ML-r²SCAN+rVV10 with HSE06 band edges gives a Ni(100) contact to single-layer InSe (remark: this method failed a lab check) a Schottky barrier Φn of 0.58 eV.
ML-r²SCAN gives cobalt-iron-boron metallic glass (55 at.% Co, 23 at.% Fe and 22 at.% B) (remark: a learned potential made the glass) an E_form of 0.01 eV/atom.
ML-r²SCAN+rVV10 predicts that La4InBiPbS6 in I4/m has an estimated band-gap energy of 0.26 eV.
ML-HSE06 gives K6HF5 in C2/m an estimated band-gap energy of 5.97 eV.